Estimated by a model fitted to DFT

| crystal | functional | remark | work of separation W$_{sep}$ [J/m²] |
|---|---|---|---|
| NdPt$_{2}$(100) covered by In(001) | ML-estimated r2SCAN+rVV10 | - | 2.48 |
| Pm-3m ThTe(110) on F-43m SiGe(110) | ML-estimated r2SCAN+rVV10 | this method failed a lab check: work of separation | 2.18 |
| FePt(001) covered by ZrSi$_{2}$(001) | ML-estimated r2SCAN+rVV10 | - | 4.32 |
| AgCuS(100) covered by HoRh(100) | ML-estimated r2SCAN+rVV10 | this method failed a lab check: work of separation | 2.62 |
| LaPb$_{3}$(100) covered by TaTe$_{2}$(20$\bar{1}$) | ML-estimated r2SCAN+rVV10 | - | 1.17 |
| Pbcn V2C(111) on F-43m GaSb(110) | ML-estimated r2SCAN+rVV10 | this method failed a lab check: work of separation | 2.42 |
| LiF(100) covered by LaOBr(001) | ML-estimated r2SCAN+rVV10 | - | 0.21 |
| tetragonal HfO$_{2}$(100) covered by SrZn$_{2}$P$_{2}$(0001) | ML-estimated r2SCAN+rVV10 | - | 1.26 |
| PrHg(111) covered by TiSb$_{2}$(101) | ML-estimated r2SCAN+rVV10 | - | 2.06 |
| I-42d CuAlTe2(001) on I41/amd TiO2(112) | ML-estimated r2SCAN+rVV10 | - | 0.25 |
| Gd$_{3}$NbO$_{7}$(100) covered by Cu$_{2}$GeS$_{3}$(010) | ML-estimated r2SCAN+rVV10 | - | 1.21 |
| CdO(100) covered by Ba$_{4}$As$_{2}$O(001) | ML-estimated r2SCAN+rVV10 | - | 0.91 |
| BaHBr(001) covered by SiC$_{2}$N$_{4}$(100) | ML-estimated r2SCAN+rVV10 | - | 0.49 |
| hexagonal C(0001) covered by PdSi(101) | ML-estimated r2SCAN+rVV10 | - | 0.39 |
| BaNb$_{2}$O$_{6}$(001) covered by KrF$_{2}$(101) | ML-estimated r2SCAN+rVV10 | - | 0.76 |
| BaMoO$_{3}$(100) covered by LuMg(100) | ML-estimated r2SCAN+rVV10 | - | 3.16 |